Approximate values from a learned model for materials that may not exist (not simulated directly).

formula	space group	system	method	remark	ionization potential (IP) [eV]
Rb2LiVO4	#12	(110)-oriented surface	ML-r2SCAN	-	5.04
Cd2ZnSe3	#44	(100)-oriented surface	ML-r²SCAN+rVV10	-	6.02
CoAsO4	#141	(103)-oriented surface	ML-r²SCAN+rVV10	-	7.67
Ba2CuWO6	#139	(114)-oriented surface	ML-r2SCAN	-	5.28
ZnMgO2	I4/mcm	(112) surface	ML-r2SCAN	-	5.41
Tl2Mg2Mo3O12	#198	(100)-oriented surface	ML-r2SCAN	-	7.01
NaAgAs2	Pna21	(210) surface	ML-r2SCAN	-	4.04
Al7AsN8	#36	(010)-oriented surface	ML-r²SCAN+rVV10	-	5.49
NaNbO3	#2	(11-2)-oriented surface	ML-r2SCAN	-	6.65
SrCO3	P21/m	(10-1) surface	ML-r²SCAN+rVV10	-	5.84
HMgBO3	#15	(31-1)-oriented surface	ML-r2SCAN	-	6.46
K2AgAuH6	#139	(112)-oriented surface	ML-r²SCAN+rVV10	-	4.67
SrCaMnGeO6	#7	(102)-oriented surface	ML-r2SCAN	-	5.75
Rb2W4O13	#147	(0001)-oriented surface	ML-r2SCAN	-	6.30
Na2LuBiSe4	#74	(110)-oriented surface	ML-r²SCAN+rVV10	-	5.18
Nd4Si4PN7O6	#2	(011)-oriented surface	ML-r2SCAN	4f levels left out	4.76